A fitted model's guesses (not simulated directly):

With ML-r2SCAN meta-GGA, we obtain for the TcMo$_{3}$ (210) surface (Pm$\bar{3}$n, No. 223) a CH$_{3}$ adsorption energy (r2SCAN) of -0.22 eV.